Predictions of a model fitted to DFT for known or invented materials:

[ML-r2SCAN] BaSrMg3F10 in No. 14: high-frequency dielectric constant = 2.13
[ML-r2SCAN] Zn5Te4Se in P3m1: optical dielectric constant calculated with r2SCAN = 7.32